Estimates, from a fitted model

# ML-estimated volume per atom [Å³]; ML-estimated coefficient of thermal conductivity [W/(m K)]; ML-estimated formation enthalpy [eV/atom]
SiCo₁₁H₁₅C₄Br₆, 12.00 3.7 -0.27
Zn2GeSe4, 23.8 2.7 -0.64
CsNb₂Cu₃Se₅, 23.4 0.9 -0.76
MgCu (Pm3̄m, cubic), 15.46 190 -0.10
Ba₄TiOs₃O₁₂, 13.54 1.5 -2.4
Ba₂Sn (Fm3̄m, cubic), 43.9 0.73 -0.68
Ca₅Sn₄Ge₂P₁₀, 23.8 2.9 -0.64
KGeH3, 16.83 2.3 -0.10
HgSe2, 25.3 1.0 -0.15
Cs₂Zn₃C₁₂O₁₈ (P6/mmm, hexagonal), 12.95 2.5 -1.3
C12Cl3H10INa2Pb, 14.36 1.6 -0.15
La₇Pt₈Ge₁₀ (Cmmm, orthorhombic), 21.2 7.0 -1.0
DyAl₃(InO₃)₄, 11.21 3.6 -2.7
MgCo2WO12, 16.12 3.3 -1.2
Sr₃Al₂Br₂O₅ (P2₁, monoclinic), 18.52 1.7 -3.2
Cl₄ORbV, 25.5 0.68 -1.8
CaMg₂Al₂N₄, 11.81 4.5 -1.3
Li₂TlFe, 16.49 17 -0.05
cesium fluorochromate, 19.19 1.1 -2.1
Sc₂Ca₃Pt, 30.9 16 -0.46
Ca₂GaPt₂, 21.2 14 -0.9
SrNa₂V₂CoS₈, 22.1 1.0 -1.2
NaNb₅Ag₁₈N₂O₁₉, 14.59 0.65 -1.2
Cu3Ga3Zn, 14.57 57 -0.14
Yb₂P₂AuO, 17.82 1.8 -1.6
V₅WInO₁₆, 14.77 2.2 -2.3
K₃ZrH₂SeO₅F₅, 14.88 0.9 -2.4
Ga₃Bi₄.₉Sb₀.₁Cl₁₂, 30.4 0.65 -1.0
K₂GdGaSi₄O₁₂, 14.55 2.0 -3.1
HLi₂O₅VZn, 11.02 2.4 -2.1
MnP2H8S4N4, 13.42 1.8 -0.47
TiPdI₆, 36.7 0.8 -0.61